Output of a DFT surrogate for real and hypothetical materials (not calculations)

ML-r2SCAN+rVV10 run on double perovskite ReBa2NaO6 finished: estimated band gap E_g = 2.38 eV
ML-r2SCAN+rVV10 with HSE06 band edges run on ZrN (100) contact to TiS3 monolayer (remark: this method failed a lab check) finished: E_c − E_F at the interface = 0.11 eV
ML-GGA-PBEsol run on rhombohedral CdNb2C (#166) finished: elastic shear modulus = 76 GPa
an ML model of a dielectric-dependent hybrid+SOC run on β-AlIn0.25Ga0.75O3/β-AlGaO3 on β-AlIn0.5Ga0.5O3(001) (remark: this method failed a lab check) finished: electron barrier from β-AlIn0.25Ga0.75O3 into β-AlGaO3 = 0.32 eV
ML-r2SCAN+rVV10 run on monoclinic HfBi2K2S6 (#4) finished: effective mass of electrons = 0.75 m_e
ML-r2SCAN+rVV10 with HSE06 band edges run on Al3Sc (111) bonded to Li2O (111) finished: E_c − E_F at the interface = 4.61 eV
ML-r²SCAN run on Ca3GeSiON4 (Imm2), (100) surface finished: specific surface energy = 1.44 J m-2
ML-r2SCAN, quasi-harmonic to first order run on tetragonal PaBaRbO4 (#107) finished: α_V/3 at room temperature (r2SCAN) = 11.7 ppm/K
ML-r²SCAN run on trigonal Ta2Sr4O9 (#165), Va_O⁰ defect, oxygen chemical potential at its upper limit finished: E_f = 6.33 eV
ML-r²SCAN run on tetragonal GdSb2O4Cl (#123), calculated at 300 K finished: phonon thermal conductivity of the isotopically pure crystal = 6.0 W/(m·K)
ML-r2SCAN, with HSE06's ε∞ run on monoclinic yttrium gallium borate (#8) finished: static dielectric constant ε_0 = 11.4
ML-r2SCAN+U run on orthorhombic CaTa2BiO8 (#65) finished: elastic shear modulus = 80 GPa
ML-r²SCAN run on monoclinic TaLi3S4 (#13) finished: r2SCAN high-frequency relative permittivity = 6.82
an ML model of a learned potential run on amorphous Te45Mg26Al23Y6 oxynitride with 23% N finished: ρ = 4.29 g/cm3
ML-r2SCAN+rVV10 run on C13H12P4O3S (P21/m) finished: hole effective mass = 6.4 m_e
ML-r²SCAN run on cubic molybdenum (#229), dilute Hf solute finished: impurity solution energy relative to its pure element = -0.46 eV